Surrogate-model predictions

At the surrogate r2SCAN+rVV10 level, Imma Zn2SnO4(001) [spinel (100)] on P42/mnm TiO2(110) shows a work of separation of 0.79 J/m².

At the surrogate r2SCAN+rVV10 level, MoGe2(001) on Pb(100) shows a work of separation of 1.9 J/m².

According to surrogate r2SCAN+rVV10, Pm-3m RuAl(111) on Pa-3 PdAs2(111) has a work of separation of 4.26 J/m².

At the surrogate r2SCAN+rVV10 level, Sc5Si3(0001) on ScPt3(100) shows a work of separation of 4.06 J/m².